These calculated values have been blurred a little, so none is exact

With approximate HSE06, we obtain for substitutional N on the O sublattice next to Ta on the Hf site in polar orthorhombic HfO2 a +3/+2 level, VBM-referenced of 1.74 eV. With approximate HSE06, we obtain for the Si_Al-Zr_Al pair in w-AlN a position of the +1/0 level above the VBM of 4.89 eV.